Calculated results with some random noise added

approximate HSE06 predicts that Cd occupying one Ga site in the first coordination shell of Ca substituting for Ga in hexagonal GaN has a binding energy (positive if they attract) (Ca_Ga(0) + Cd_Ga(-1) → Ca_Ga–Cd_Ga(-1)) of 0.35 eV.

approximate HSE06 predicts that the nearest-neighbour pair of the Cu interstitial and Sc at a site normally held by Hf in baddeleyite-type HfO2 has a E(+1/0) − E_VBM of 2.53 eV.

approximate HSE06 predicts that the La_Ca-O_F complex in α-CaF2 (remark: the host may rearrange around La_Ca–O_F(+2); the host may rearrange around O_F(+2)) has a Fermi-level-dependent binding energy at the host's own trapped hole's level of -1.03 eV.

approximate HSE06 predicts that carbon on the sulfur site paired with a V_S vacancy in 2H-MoS2 (P63/mmc) has a binding energy (positive if they attract) (C_S(-1) + v_S(-1) → C_S–v_S(-2)) of 0.43 eV.

approximate HSE06 predicts that Sr on the Hf sublattice directly beside the Y_Hf substitutional defect in HfZrO4 (Pc) (an ordered alloy) (remark: the host may rearrange around Sr_Hf(+1)) has a stabilization energy of the pair in Sr_Hf(+1) + Y_Hf(-1) → Sr_Hf–Y_Hf(0) of 0.38 eV.

approximate r2SCAN gives vacancy-mediated Fe_Al (V_Al partner) [-3] in α-Al2O3 (unpaired electrons: 5) (remark: 1 of the search's elastic bands or relaxations gave no result, which could hide a lower path) an activation energy for migration (in all three dimensions) of 2.8 eV.

approximate HSE06 predicts that Au interstitial in charge state +1 in rutile GeO2 has a migration barrier (along [0 0 1]) of 0.29 eV.

approximate r2SCAN gives substitutional N on the O sublattice diffusing with a O vacancy in the +1 charge state in In2O3 (bixbyite) a hopping barrier for long-range diffusion (in all three dimensions) of 1.42 eV.